A machine-learned model estimated all of the following values to approximate the stated functional; they are not calculations or measurements. Some random noise has been added.

ML-estimated r2SCAN puts the segregation energy (dopant energy at the best interface site minus that inside the semiconductor) for Bi substituting for Si located at the Si (100)/TiIr3 boundary (remark: an idealized interface) at -0.9 eV.
The ML-estimated r2SCAN result for the segregation energy of the S interstitial at the buried interface of V3Si-covered Si (110) (remark: an idealized interface) is -2.2 eV.
Note that the ML-estimated r2SCAN dopant segregation energy (best interface site relative to the semiconductor interior, negative if the interface is preferred) for Cu at an interstitial site at the buried interface of Er5Si3 (Mn5Si3 type)-covered Ge (100) (remark: an idealized interface) is -1.65 eV.
Estimated energy of segregation (dopant at the optimal interface site minus dopant in the semiconductor) for Sc at an interstitial site at the interface that SiGe (100) forms with Pd (remark: an idealized interface) (ML-estimated r2SCAN): -2.3 eV.
The ML-estimated r2SCAN result for the interface segregation energy (lowest-energy interface site minus semiconductor bulk site) of a substitutional S atom at the interface of VRh3 (relaxed from COD 1523066) on Ge (100) (remark: an idealized interface) is about -2.22 eV.
The ML-estimated r2SCAN functional places the interface segregation energy (referenced to the dopant inside the semiconductor, negative if the best interface site attracts it) for an extra Cr atom between lattice sites at the junction of LaNi3 (relaxed from COD 1539220) and Si (111) (remark: an idealized interface) at -1.85 eV.
In this work, the interfacial segregation energy (energy at the preferred interface site, taking the semiconductor interior as zero) for the Cu (fcc)/SiGe (110) interface with In on a host lattice site (remark: an idealized interface) at the ML-estimated r2SCAN level is about -0.7 eV.
For a system consisting of a single Hf interstitial at an interface site in the NbPtSi (relaxed from COD 1522281)/Ge (100) stack (remark: an idealized interface), the ML-estimated r2SCAN dopant segregation energy (best interface site relative to the semiconductor interior, negative if the interface is preferred) is -3.7 eV.
The ML-estimated r2SCAN segregation energy (energy change on moving the dopant from inside the semiconductor to its most stable interface site) for Al at an interstitial site at the Ge (100) face beneath a layer of Yb3Ge5 (remark: an idealized interface) is -2.1 eV.
ML-estimated r2SCAN puts the segregation energy (negative when the best interface site is more stable than a site inside the semiconductor) for Ga on a host lattice site placed at the Au-on-Ge (100) interface (remark: an idealized interface) at -0.26 eV.
With ML-estimated r2SCAN, the best-site segregation energy for an interface between CaGe2 and Si (111) containing the B interstitial (remark: an idealized interface) is about -1.40 eV.
For reference, the ML-estimated r2SCAN dopant segregation energy for the Co_i defect at the interface of WGe2 (MoSi2 type) on Si (111) (remark: an idealized interface) is -2.11 eV.
